1. CuTe [P4/nmm, tetragonal]: ML-r2SCAN+rVV10 largest spin moment within a sphere 0.29 μB
2. Sc2IrCuIn4 [Amm2, orthorhombic]: ML-r²SCAN largest spin moment within a sphere 0.31 μB
3. Ga4Fe3Sn2Ir3 [P2/m, monoclinic]: ML-r²SCAN largest spin moment within a sphere 2.85 μB
4. Y8NiMg2 [C2/m, monoclinic]: ML-r²SCAN largest spin moment within a sphere 0.24 μB
5. Fr2SrUCo2Ni2F18 [Pm, monoclinic]: ML-r2SCAN+U largest spin moment within a sphere 2.65 μB
6. CeSi2 [I41/amd, tetragonal]: ML-r²SCAN largest spin moment within a sphere 0.84 μB
7. Sr3YCo5O13 [P-1, triclinic]: ML-r2SCAN+U largest spin moment within a sphere 2.10 μB
8. ZnCrIr4Ga2 [Imm2, orthorhombic]: ML-r²SCAN largest spin moment within a sphere 2.59 μB
9. Ag2CoAlF7 [P-1, triclinic]: ML-r2SCAN+U largest spin moment within a sphere 2.63 μB
10. SrMnO2At [Cmcm, orthorhombic]: ML-r2SCAN+U largest spin moment within a sphere 3.34 μB
11. HfPdCu4 [F-43m]: ML-r²SCAN largest spin moment within a sphere 0.23 μB
12. MnV2Pd [P4mm, tetragonal]: ML-r²SCAN largest spin moment within a sphere 3.38 μB
13. CaScMn2As4Ir2 [P2/m, monoclinic]: ML-r²SCAN largest spin moment within a sphere 3.74 μB
14. Zr2Mn2Zn3Co3 [P2/m, monoclinic]: ML-r²SCAN largest spin moment within a sphere 3.37 μB
15. LiLa5PaMnO12 [Cmmm, orthorhombic]: ML-r2SCAN+U largest spin moment within a sphere 3.37 μB
16. CaCoRuGe2 [I-4m2, tetragonal]: ML-r²SCAN largest spin moment within a sphere 0.66 μB